Surrogate-model predictions

| Compound | Functional | Remark | Interface separation energy [J/m²] |
|---|---|---|---|
| I4/mcm W5Si3(100) on Pm-3m ZrRu(100) | estimated r2SCAN+rVV10 | - | 3.68 |
| Pbcm TlF(100) on I4/mmm Ba4As2O(001) | estimated r2SCAN+rVV10 | - | 0.46 |
| tetragonal K2PdCl4 (100)/rhombohedral Bi2Se3 (0001) junction | estimated r2SCAN+rVV10 | - | 0.17 |
| rhombohedral Ni3S2 (10-11)/cubic SnF3 (100) junction | estimated r2SCAN+rVV10 | this method failed a lab check: work of separation | 0.43 |